Surrogate-model predictions

Q: What does estimated r2SCAN+rVV10 give for hexagonal Nb₅N₆(0001) on top of trigonal BaMg₂As₂(0001) (remark: this method failed a lab check: work of separation)?
A: The interface separation energy is 2.22 J/m².

Q: What does estimated r2SCAN+rVV10 give for tetragonal Ta₂Si(112) on top of high-temperature hexagonal BaAl₂O₄(0001) (remark: this method failed a lab check: work of separation)?
A: The interface separation energy is 2.12 J/m².

Q: What does estimated r2SCAN+rVV10 give for tetragonal TaAs(001) on top of orthorhombic Sr₂PdO₃(001) (remark: this method failed a lab check: work of separation)?
A: The interface separation energy is 2.17 J/m².

Task: estimate the estimated r2SCAN+rVV10 result for rhombohedral CdCl₂(0001) on top of distorted antiperovskite Ca₃AsN(110).
Answer: interface separation energy 0.56 J/m²